Task: estimate the ML-r2SCAN result for Ra2Sr4Ca2Sc2O11 [P42/mnm, No. 136] (absolute temperature 300 K).
Answer: 50% quantile of the κ_L-weighted phonon frequency distribution 48.9 cm⁻¹

Task: estimate the ML-r2SCAN result for CaZn2TeO6 [C2/c, No. 15] (absolute temperature 300 K).
Answer: 50% quantile of the κ_L-weighted phonon frequency distribution 52.2 cm⁻¹

Task: estimate the ML-r²SCAN+rVV10 result for Sr2PI [R-3m, No. 166] (absolute temperature 300 K).
Answer: 50% quantile of the κ_L-weighted phonon frequency distribution 54.0 cm⁻¹

Task: estimate the ML-r2SCAN result for BaFe2Ti2O8 [P-3, No. 147] (absolute temperature 300 K).
Answer: 50% quantile of the κ_L-weighted phonon frequency distribution 49.7 cm⁻¹

Q: What does ML-r2SCAN give for Sr3CrO6 [Cmc21] (at 300 K)?
A: The 50% quantile of the κ_L-weighted phonon frequency distribution is 43.0 cm⁻¹.

Task: estimate the ML-r²SCAN+rVV10 result for Cs2P2S6 [Immm] (at 300 K).
Answer: 50% quantile of the κ_L-weighted phonon frequency distribution 29.9 cm⁻¹

Task: estimate the ML-r²SCAN+rVV10 result for C14H12BrNO [P21, No. 4] (absolute temperature 300 K).
Answer: 50% quantile of the κ_L-weighted phonon frequency distribution 40.4 cm⁻¹

Q: What does ML-r²SCAN+rVV10 give for thallium tellurite [Pban, No. 50] (absolute temperature 300 K)?
A: The 50% quantile of the κ_L-weighted phonon frequency distribution is 25.5 cm⁻¹.

Task: estimate the ML-r²SCAN+rVV10 result for La3PS6 [Cmc21] (at 300 K).
Answer: 50% quantile of the κ_L-weighted phonon frequency distribution 31.7 cm⁻¹

Task: estimate the ML-r²SCAN+rVV10 result for ordered ZrSi0.25Ge0.75SeS3 [Pmn21, No. 31] (absolute temperature 300 K).
Answer: 50% quantile of the κ_L-weighted phonon frequency distribution 35.9 cm⁻¹

Q: What does ML-r2SCAN give for KTbSb2S6 [P-1, No. 2] (absolute temperature 300 K)?
A: The 50% quantile of the κ_L-weighted phonon frequency distribution is 30.0 cm⁻¹.

Q: What does ML-r2SCAN give for ZrIrZnAl [F-43m, No. 216] (absolute temperature 300 K)?
A: The 50% quantile of the κ_L-weighted phonon frequency distribution is 65.1 cm⁻¹.

Task: estimate the ML-r2SCAN result for Sr2CuO2Br2 [F222, No. 22] (absolute temperature 300 K).
Answer: 50% quantile of the κ_L-weighted phonon frequency distribution 48.9 cm⁻¹

Q: What does ML-r2SCAN give for SrAlGaBS5 [P1, No. 1] (absolute temperature 300 K)?
A: The 50% quantile of the κ_L-weighted phonon frequency distribution is 42.0 cm⁻¹.

Task: estimate the ML-r2SCAN result for Th2H2AuBrN2 [C2, No. 5] (absolute temperature 300 K).
Answer: 50% quantile of the κ_L-weighted phonon frequency distribution 45.3 cm⁻¹

Task: estimate the ML-r2SCAN result for Mg2AgRh2F12 [C2/m, No. 12] (absolute temperature 300 K).
Answer: 50% quantile of the κ_L-weighted phonon frequency distribution 55.6 cm⁻¹

Task: estimate the ML-r²SCAN+rVV10 result for beta-zirconium nitride chloride (absolute temperature 300 K).
Answer: 50% quantile of the κ_L-weighted phonon frequency distribution 81.7 cm⁻¹

Task: estimate the ML-r²SCAN+rVV10 result for YSbS4 [P-1, No. 2] (absolute temperature 300 K).
Answer: 50% quantile of the κ_L-weighted phonon frequency distribution 36.7 cm⁻¹

Task: estimate the ML-r²SCAN+rVV10 result for Cu2CaSnS4 [Pmn21, No. 31] (absolute temperature 300 K).
Answer: 50% quantile of the κ_L-weighted phonon frequency distribution 34.1 cm⁻¹

Task: estimate the ML-r²SCAN+rVV10 result for SnPO3F [P21/c] (at 300 K).
Answer: 50% quantile of the κ_L-weighted phonon frequency distribution 38.2 cm⁻¹

Q: What does ML-r2SCAN give for SrHfSi3O9 [P-6c2, No. 188] (absolute temperature 300 K)?
A: The 50% quantile of the κ_L-weighted phonon frequency distribution is 52.5 cm⁻¹.

Q: What does ML-r²SCAN+U give for SAlCrO4 [Imma, No. 74] (absolute temperature 300 K)?
A: The 50% quantile of the κ_L-weighted phonon frequency distribution is 103 cm⁻¹.

Task: estimate the ML-r²SCAN+rVV10 result for In2NP [P-4m2, No. 115] (absolute temperature 300 K).
Answer: 50% quantile of the κ_L-weighted phonon frequency distribution 60.9 cm⁻¹

Q: What does ML-r2SCAN give for Ba2CdZnO2Se2 [Pca21] (at 300 K)?
A: The 50% quantile of the κ_L-weighted phonon frequency distribution is 37.4 cm⁻¹.